According to ML-r2SCAN and HSE06, Rb₃Se₆BrCl₂O₁₈ [P2₁/c] has a static εr of 6.9.